Surrogate-model predictions for possibly hypothetical materials (not simulated directly).

With ML-r²SCAN+rVV10, we obtain for glassy Al0.33In0.32Sn0.18Zn0.17O1.505 (remark: a learned potential made the glass) a formation energy of -2.21 eV/atom.
Calculations on glassy Mg0.8Zn0.2O with ML-r²SCAN+rVV10 (remark: a learned potential made the glass) yield a formation energy of -2.54 eV/atom.
With ML-r²SCAN+rVV10, we obtain for glassy Zr0.71Ti0.24Ta0.05O2.025 (remark: a learned potential made the glass) a formation energy of -3.55 eV/atom.
Calculations on glassy Ge0.18Sb0.22Se0.6 with ML-r²SCAN+rVV10 (remark: a learned potential made the glass) yield a formation energy of -0.18 eV/atom.
With ML-r²SCAN+rVV10, we obtain for glassy In0.41Ga0.28W0.22Mg0.09O1.785 (remark: a learned potential made the glass) a formation energy of -2.05 eV/atom.
With ML-r²SCAN+rVV10, we obtain for glassy Ge0.08As0.12Sb0.23Se0.57 (remark: a learned potential made the glass) a formation energy of -0.14 eV/atom.
With ML-r²SCAN+rVV10, we obtain for glassy Hf0.12Ge0.27Se0.61 (remark: a learned potential made the glass) a formation energy of -0.47 eV/atom.
With ML-r²SCAN+rVV10, we obtain for glassy Hf0.35Zr0.31Si0.19Y0.15O1.925 (remark: a learned potential made the glass) a formation energy of -3.58 eV/atom.
With ML-r²SCAN+rVV10, we obtain for glassy Zr0.35La0.33Si0.32O1.835 (remark: a learned potential made the glass) a formation energy of -3.51 eV/atom.
With ML-r²SCAN+rVV10, we obtain for glassy Ta0.91Al0.09O2.41 (remark: a learned potential made the glass) a formation energy of -3.04 eV/atom.
Calculations on amorphous Ti62Zn38 with ML-r2SCAN (remark: a learned potential made the glass) yield a formation energy of -0.04 eV/atom.
Calculations on amorphous Al62Zr38 oxynitride with 50% N with ML-r²SCAN+rVV10 (remark: a learned potential made the glass) yield a formation energy of -2.37 eV/atom.
Calculations on glassy Ga0.05Sb0.43Te0.52 with ML-r²SCAN+rVV10 (remark: a learned potential made the glass) yield a formation energy of 0.00 eV/atom.
Calculations on non-crystalline Co0.72Nb0.13B0.15 with ML-r2SCAN (remark: a learned potential made the glass) yield a formation energy of 0.02 eV/atom.
With ML-r2SCAN, we obtain for non-crystalline Fe0.6Ni0.27P0.13 (remark: a learned potential made the glass) a formation energy of -0.07 eV/atom.
With ML-r²SCAN+rVV10, we obtain for glassy Nb0.5Te0.44Ta0.06O2.28 (remark: a learned potential made the glass) a formation energy of -2.15 eV/atom.
Calculations on glassy In0.64Hf0.28P0.08O1.72 with ML-r²SCAN+rVV10 (remark: a learned potential made the glass) yield a formation energy of -2.45 eV/atom.
With ML-r²SCAN+rVV10, we obtain for glassy Al0.8Mg0.12Hf0.08O1.48 (remark: a learned potential made the glass) a formation energy of -3.25 eV/atom.
With ML-r²SCAN+rVV10, we obtain for glassy Ga0.12Si0.28Te0.54Se0.06 (remark: a learned potential made the glass) a formation energy of -0.09 eV/atom.
Calculations on glassy Ge0.48As0.24Se0.28 with ML-r²SCAN+rVV10 (remark: a learned potential made the glass) yield a formation energy of 0.00 eV/atom.
With ML-r²SCAN+rVV10, we obtain for glassy Ca0.73Zr0.27O1.27 (remark: a learned potential made the glass) a formation energy of -3.28 eV/atom.
With ML-r²SCAN+rVV10, we obtain for glassy aluminum lanthanum yttrium oxynitride (La/(Al+La+Y) = 0.12, Y/(Al+La+Y) = 0.07, N/(N+O) = 0.4) (remark: a learned potential made the glass) a formation energy of -2.52 eV/atom.
With ML-r²SCAN+rVV10, we obtain for glassy Sn0.76Si0.17In0.07O1.96 (remark: a learned potential made the glass) a formation energy of -1.92 eV/atom.
Calculations on amorphous Cu73P27 oxide with ML-r²SCAN+rVV10 (remark: a learned potential made the glass) yield a formation energy of -1.70 eV/atom.
With ML-r²SCAN+rVV10, we obtain for glassy aluminum silicon oxynitride (Si/(Al+Si) = 0.09, N/(N+O) = 0.27) (remark: a learned potential made the glass) a formation energy of -2.64 eV/atom.
With ML-r2SCAN, we obtain for non-crystalline Sr0.53Al0.24Cu0.23 (remark: a learned potential made the glass) a formation energy of -0.07 eV/atom.
Calculations on amorphous Ti17Mg24Se59 with ML-r²SCAN+rVV10 (remark: a learned potential made the glass) yield a formation energy of -1.15 eV/atom.
With ML-r2SCAN, we obtain for non-crystalline Co0.54Fe0.22Ta0.13Nb0.11 (remark: a learned potential made the glass) a formation energy of 0.07 eV/atom.
Calculations on glassy Ta0.49Te0.51 with ML-r²SCAN+rVV10 (remark: a learned potential made the glass) yield a formation energy of -0.17 eV/atom.
With ML-r2SCAN, we obtain for glassy W0.54Si0.46 (remark: a learned potential made the glass) a formation energy of 0.10 eV/atom.
Calculations on glassy Sn0.86Zr0.11Zn0.03O1.97 with ML-r²SCAN+rVV10 (remark: a learned potential made the glass) yield a formation energy of -1.94 eV/atom.
With ML-r²SCAN+rVV10, we obtain for glassy Hf0.55La0.45O1.775 (remark: a learned potential made the glass) a formation energy of -3.77 eV/atom.